At the ML-DFT-r2SCAN level, Mg5Ge (Amm2, no. 38) shows a reflectance (650 nm) of 80.8 %.
At the ML-DFT-r2SCAN level, ZnMo2Ir3 (P4/mmm) shows a reflectance (650 nm) of 62.8 %.